Surrogate-model predictions

| formula | functional | work of interfacial separation [J/m^2] |
|---|---|---|
| AlN (11-20) (P6<sub>3</sub>mc) with a RuGa<sub>2</sub> (010) (Fddd) overlayer | surrogate r2SCAN+rVV10 | 1.81 |
| P-3m1 CaMg2As2(10-11) on P-1 HfZrO4(101) [baddeleyite (-101)] | surrogate r2SCAN+rVV10 | 1.33 |